Predictions of a model fitted to DFT (not calculations)

With ML-HSE06 + SOC, we obtain for In0.5625Ga0.4375As0.25P0.75/InP on In0.375Ga0.625As(001) (remark: this method failed a lab check) an electron barrier from the first layer into the second of -0.07 eV.
Calculations on a neutral V_Au center in Ba14Pt2Au5 (space group Cm, no. 8) (gold-rich environment) with ML-r2SCAN+rVV10 yield a formation energy of 1.30 eV.
With ML-r2SCAN+rVV10 with HSE06 band edges, we obtain for a Sb(0001) coating on PbWO4(001) an electron barrier of 1.23 eV.
With ML-r²SCAN, we obtain for Ta3BC2 (10-11) (space group P-6m2, no. 187) a surface energy of 2.88 J/m².